To the reader: each result here is what a machine-learned model estimates the named functional would give, not a calculation or measurement. Some random noise has been added.

ML-HSE06 neutral-state binding energy for the first-neighbour pair formed by Fe occupying one Ge site and the Cr_i defect in SiGe: 2.24 eV.
[ML-r2SCAN] The segregation energy (minimum dopant energy over interface sites minus its energy within the semiconductor) for Mg occupying one Si site located at the Si(001)/amorphous CaO boundary (remark: an idealized interface; a learned potential made the glass) is -1.1 eV.
Within the ML-r2SCAN approximation, the dopant segregation energy (best interface site relative to the semiconductor interior, negative if the interface is preferred) for the PdSn3 (relaxed from COD 1536193)/Si(001) heterointerface hosting the Ga-on-Si substitution (remark: an idealized interface) takes the value about -1.3 eV.
Estimated binding energy (separated minus paired, all defects neutral) for a complex of an extra W atom between lattice sites and Cl on the As sublattice at nearest-neighbour separation in zinc-blende GaAs (ML-HSE06): 0.55 eV.
Note that the ML-r2SCAN segregation energy (best interface site versus semiconductor bulk, negative values favour pile-up) for interstitial Ti at the boundary between Si(001) and a film of amorphous Ga2O3 (remark: an idealized interface; a learned potential made the glass) is -1.2 eV.
Method: ML-r2SCAN; property: segregation energy (negative when the best interface site is more stable than a site inside the semiconductor); structure: interstitial Ta at the interface of SiGe(110) with an overlayer of Pd (remark: an idealized interface); value: about -3.4 eV.
For the Ni(001)-on-delafossite-type PtCoO2(01-12) interface carrying S at an areal density of 3.6 nm^-2 (remark: this method has passed no lab check, and failed one on pairs that react), the relaxed film-substrate work of separation at the ML-r2SCAN+rVV10 level of theory is 1.57 J/m2.
[ML-r2SCAN] The segregation energy per dopant atom for Be on the Ge sublattice placed at the In (body-centred tetragonal)-on-Ge(110) interface (remark: an idealized interface) is -0.4 eV.
For the defect-defect binding energy for Bi occupying one O site adjacent to the Hf_i defect in ZrO2 (remark: all defects neutral), the ML-HSE06 value is 2.5 eV.
For reference, the ML-r2SCAN interface segregation energy for Au at an interstitial site at the buried interface of Mo3Ge-covered Si(110) (remark: an idealized interface) is -2.9 eV.
For reference, the ML-HSE06 interstitial detachment energy (cost of moving the added interstitial far from the cluster, all species neutral) for silicon containing an interstitial B atom attached to the C3V complex is 4.3 eV.
